| compound | symmetry | case | method | remark | result |
|---|---|---|---|---|---|
| Ca3Zn2Sn4Sb | P4mm, No. 99 | - | ML-r2SCAN+rVV10 | - | figure of merit ρλ along the optimal transport axis 15.8 ×10⁻¹⁶ Ω m² |
| Mg3BN3 | I-43m, No. 217 | - | ML-r²SCAN | - | cohesive energy (E_coh) 4.65 eV/atom |
| KH | P21/c, No. 14 | - | ML-r²SCAN | - | net magnetic moment μ 0.000 μB per atom |
| Pb3CdS4 | P21 | - | ML-DD-r2SCANH with spin-orbit coupling | - | minimum direct energy gap less the fundamental gap with the dielectric-dependent hybrid DD-r²SCANH 0.072 eV |
| ThTaAl3 | Cmcm, No. 63 | - | ML-r²SCAN | - | modulus of elasticity 169 GPa |
| Zn5HgS6 | P1, No. 1 | - | ML-r²SCAN | - | cohesive energy (E_coh) 2.94 eV/atom |
| Sr2NiN | P4/mmm | - | ML-r2SCAN+rVV10 | - | interband imaginary permittivity ε″ at 0.75 eV 9.4 |
| CaPtInGa2 | Imm2, No. 44 | - | ML-r²SCAN | probably metallic, and in good metals electrons carry most of the heat | amorphous limit of the lattice thermal conductivity 0.560 W/mK |
| CsAg2FeV2O8 | P-3, No. 147 | at T = 300 K | ML-r2SCAN+U | - | median τ of heat-carrying phonons 6.1 ps |
| K3Cd2SnF9 | P-3m1, No. 164 | - | ML-r2SCAN + spin-orbit coupling | - | r²SCAN energy gap with spin-orbit interaction 2.67 eV |
| K2OsF6 | P-3m1, No. 164 | - | ML-r²SCAN | - | cohesive energy E_c including the spin-orbit interaction 4.15 eV/atom |
| CaIrPdSn2 | P4/nmm, No. 129 | - | ML-r²SCAN | - | figure of merit ρλ along the optimal transport axis 12.9 ×10⁻¹⁶ Ω m² |